Approximate values from a learned model for possibly hypothetical materials.

Q: What does ML-r²SCAN+rVV10 give for CaSi2S5 (C2/m)?
A: The estimated bandgap is 2.78 eV.